| formula | symmetry | system | method | remark | result |
|---|---|---|---|---|---|
| chalcopyrite BeSiP2(110) surface | - | - | ML-r2SCAN | - | adsorption energy of CO by r2SCAN -0.7 eV |
| strontium silicon oxynitride glass (Si/(Sr+Si) = 0.42, N/(N+O) = 0.17) | - | - | ML-r2SCAN | a learned potential made the glass | formation energy -2.8 eV/atom |
| tetragonal Cd5Ge2P | I4/mcm, tetragonal | - | ML-r2SCAN | - | plasma frequency 2.8 eV |
| monoclinic K4Ba2NaLa2V5O20 | Pm, monoclinic | 300 K | ML-r2SCAN | - | isotopically pure lattice thermal conductivity 0.8 W/(m K) |
| stack of two ZrYTe6 monolayers | - | - | ML-r²SCAN+rVV10 | this method failed a lab check | work of separation 0.36 J/m² |
| amorphous 63HfO2-21BaO-16SiO2 (mol%) | - | - | ML-r²SCAN with HSE06's shift | a learned potential made the glass; this method failed a lab check | estimated Tauc gap 5.7 eV |
| orthorhombic Ra4Sr2Sb3O12 | Pna21, orthorhombic | - | ML-r²SCAN+U | - | electron effective mass 1.6 electron masses |
| TbPt2In | P63/mmc | (10-11) surface | ML-r2SCAN | - | surface energy 1.4 J/m² |